ML-r2SCAN+U+rVV10 gives the (2-1-12) surface of NaTlNpCl6 [P-31c] (from the bulk band edges) an IP of 7.03 eV.
ML-HSE06 gives the (10-1) surface of triclinic Tl3LiO2 [P-1, No. 2] (from the bulk band edges) an IP of 4.45 eV.
ML-HSE06 gives the (0001) surface of trigonal SbInTeO6 [P312, No. 149] (from the bulk band edges) an IP of 6.98 eV.
ML-r2SCAN gives the (100) surface of tetragonal AgCsF4 [I4/mcm, No. 140] (from the bulk band edges) an IP of 8.35 eV.
ML-HSE06 predicts that the (100) surface of monoclinic Sc3RbO5 [C2/m, No. 12] (from the bulk band edges) has an IP of 5.46 eV.
ML-r2SCAN predicts that the (101) surface of tetragonal V2BiLuO8 [I-4m2, No. 119] (from the bulk band edges) has an IP of 6.26 eV.
ML-r2SCAN predicts that the (010) surface of orthorhombic Cu2SiO4 [Pnma, No. 62] (from the bulk band edges) has an IP of 6.77 eV.
ML-r2SCAN+rVV10 predicts that the (121) surface of tetragonal Ba2As7AuI2 [P4/m, No. 83] (from the bulk band edges) has an IP of 4.82 eV.
ML-r2SCAN predicts that the (001) surface of triclinic MnGe2O5 [P-1, No. 2] (from the bulk band edges) has an IP of 5.99 eV.
ML-r2SCAN predicts that the (21-30) surface of hexagonal SrS [P6_3mc, No. 186] (from the bulk band edges) has an IP of 4.72 eV.
ML-r2SCAN+U predicts that the (001) surface of triclinic V2MnTeO7 [P-1, No. 2] (from the bulk band edges) has an IP of 5.22 eV.
ML-HSE06 predicts that the (110) surface of NH4BeSeO4 [Pna21] (from the bulk band edges) has an IP of 7.44 eV.
ML-HSE06 predicts that the (110) surface of orthorhombic MnTi2SiO4 [Pmn2_1, No. 31] (from the bulk band edges) has an IP of 4.05 eV.
ML-r2SCAN predicts that the (11-3) surface of monoclinic Ir3Zn2Dy6Ca3O22 [P2_1/c, No. 14] (from the bulk band edges) (remark: 4f levels left out) has an IP of 5.34 eV.
ML-r2SCAN predicts that the (110) surface of SrCuO2 [Cmcm] (from the bulk band edges) has an IP of 3.12 eV.
ML-r2SCAN predicts that the (110) surface of orthorhombic VZrPr2N5 [Cmc2_1, No. 36] (from the bulk band edges) (remark: 4f levels left out) has an IP of 4.08 eV.
ML-r2SCAN+rVV10 gives the (10-2) surface of monoclinic BiSbTe3 [P2_1/m, No. 11] (from the bulk band edges) an IP of 5.13 eV.
ML-r2SCAN+U+rVV10 predicts that the (010) surface of C4H6V2O6 [P21/c] (from the bulk band edges) has an IP of 5.56 eV.
ML-HSE06 predicts that the (151) surface of orthorhombic NbLaCa2O6 [Cmmm, No. 65] (from the bulk band edges) has an IP of 6.20 eV.
ML-HSE06 gives the (110) surface of tetragonal VTaO4 [I4_1md, No. 109] (from the bulk band edges) an IP of 7.37 eV.
ML-HSE06 gives the (001) surface of tetragonal SnMg2P2Te [I-4m2, No. 119] (from the bulk band edges) an IP of 6.07 eV.
ML-HSE06 predicts that the (101) surface of orthorhombic Np3Ca2Li3BaSe9 [Cmcm, No. 63] (from the bulk band edges) has an IP of 4.52 eV.
ML-r2SCAN gives the (001) surface of monoclinic KSbSe2 [C2/c, No. 15] (from the bulk band edges) an IP of 4.73 eV.
ML-HSE06 gives the (10-11) surface of hexagonal ScRbTe2 [P6_3/mmc, No. 194] (from the bulk band edges) an IP of 3.92 eV.
ML-HSE06 predicts that the (110) surface of monoclinic Ga4CaS7 [C2/c, No. 15] (from the bulk band edges) has an IP of 6.82 eV.
ML-r2SCAN+U predicts that the (201) surface of KVOF3 [C2/m] (from the bulk band edges) has an IP of 6.00 eV.
ML-r2SCAN gives the (010) surface of triclinic Ga3MgGeN5 [P-1, No. 2] (from the bulk band edges) an IP of 5.60 eV.
ML-r2SCAN+rVV10 predicts that the (100) surface of orthorhombic Be3MgTe2Se2 [Pmn2_1, No. 31] (from the bulk band edges) has an IP of 5.74 eV.
ML-HSE06 predicts that the (0001) surface of rhombohedral ordered Sr0.5Ca0.5Ta2SbPO11 [R-3m, No. 166] (from the bulk band edges) has an IP of 6.98 eV.
ML-r2SCAN gives the (001) surface of Rb2HgSnSe4 [I-42m] (from the bulk band edges) an IP of 4.44 eV.
ML-r2SCAN+rVV10 gives the (111) surface of cubic PbS [Fm-3m, No. 225] (from the bulk band edges) an IP of 3.80 eV.
ML-HSE06 gives the (114) surface of tetragonal BeCaSi2As4 [I-4, No. 82] (from the bulk band edges) an IP of 4.83 eV.